# Machine-learning estimates

We ran ML-r²SCAN on Ge(001) covered by AuGa and found that its interface energy is 0.70 J/m².

When 4H-SiC(0001) covered by TiIr is calculated with ML-r²SCAN, the interface energy is 1.44 J/m².

When InP(001) covered by Ti2Pd is calculated with ML-r²SCAN, the interface energy is -0.42 J/m².

We ran ML-r²SCAN on TiCu2Al on InGaAs2(001) and found that its interface energy is 0.76 J/m².

When diamond(111) covered by Pt3Ga is calculated with ML-r²SCAN, the interface energy is 3.50 J/m².

We ran ML-r²SCAN on ZnO(10-10) covered by Nb4N5 and found that its interface energy is 0.38 J/m².

We ran ML-r²SCAN on CdZnTe2(110) covered by ErAu and found that its interface energy is -0.26 J/m².

When β-Ga2O3(-201) covered by La is calculated with ML-r²SCAN, the interface energy is -6.52 J/m².

We ran ML-r²SCAN on InAlP2(110) covered by CuGa2 and found that its interface energy is 0.65 J/m².

When InGaAs2(001) covered by ScSi is calculated with ML-r²SCAN, the interface energy is -0.30 J/m².

We ran ML-r²SCAN on HfRh3 on diamond(001) and found that its interface energy is 3.97 J/m².

When ZnO(0001) covered by Yb is calculated with ML-r²SCAN, the interface energy is -7.10 J/m².

When TiSb2 on CdS(0001) is calculated with ML-r²SCAN, the interface energy is 0.15 J/m².

We ran ML-r²SCAN on LaGe on Ga2AsSb(110) and found that its interface energy is -0.36 J/m².

We ran ML-r²SCAN on H-terminated diamond(001) covered by NbNi3 and found that its interface energy is 2.49 J/m².

When Ti3Sb on AlN(000-1) is calculated with ML-r²SCAN, the interface energy is 1.48 J/m².